Learned estimates of DFT results for real and hypothetical materials (not first-principles results)

Ba4EuMg3 (Pmmm) | ML-r2SCAN | universal anisotropy index 1.1
Ba2LuO3F (P4/nmm) | ML-HSE06 | reflectance below the gap 0.09